- hexagonal titanium platinum carbide Ti3Pt4C2 [P-6m2, No. 187], (11-22) slab: ML-r2SCAN meta-GGA surface energy σ 1.84 J/m²
- VP on AlN(10-10): ML-r2SCAN with HSE06 band edges (remark: this method failed a lab check) barrier height ΦBn 2.46 eV
- Sr3Ag8 [Im-3m]: ML-r2SCAN meta-GGA elastic shear modulus 18.2 GPa
- orthorhombic lanthanum iron germanide La3Fe2Ge3 [Cmcm, No. 63], (010) slab: an ML model of the study of adsorption in HSE06 (starting from r2SCAN's structures) HSE06 adsorption energy of Cl -2.48 eV
- cubic plutonium cobalt selenide PuCo2Se4 [Fm-3m, No. 225]: ML-r2SCAN meta-GGA E_f -0.77 eV atom⁻¹
- a-Ta–Bi–B–Ge–O (17.4 at.% Ta, 5.8 at.% Bi, 5.2 at.% B, 3.9 at.% Ge and 67.7 at.% O): ML-r2SCAN+rVV10 (remark: a learned potential made the glass) formation energy E_f -2.56 eV atom⁻¹
- cubic TaC (100) grown on orthorhombic Sr2Ta2O7 (010): ML-r2SCAN+rVV10 (remark: this method failed a lab check) ideal work of separation 0.95 J/m²
- tetragonal La4Ta5Si7N3 [I4/mcm, No. 140]: ML-r2SCAN meta-GGA bulk resistivity at room temperature 105 micro-ohm cm
- CaTiO3 [Pm-3m]: ML-r2SCAN+rVV10 elastic shear modulus 121 GPa
- orthorhombic indium boride In5B6 [Cmmm, No. 65], (100) slab: an ML model of the study of adsorption in HSE06+D4 (starting from r2SCAN's structures) ΔE_ads(OH) at the HSE06-D4 level -0.04 eV
- orthorhombic ordered Mg0.4Cd0.2Zn0.4Se [Imm2, No. 44]: ML-r2SCAN and r2SCAN+rVV10 static dielectric constant κ 8.3
- ZrTi4C5 [C2/m]: ML-r2SCAN meta-GGA bulk modulus K 251 GPa